Surrogate-model predictions

{"compound": "α-GaN", "system": "single Al atom replacing Ga immediately neighbouring the Ta_Ga substitutional defect", "method": "surrogate HSE06", "binding energy of the complex formed via Al_Ga(0) + Ta_Ga(0) → Al_Ga–Ta_Ga(0) [eV]": 0.03}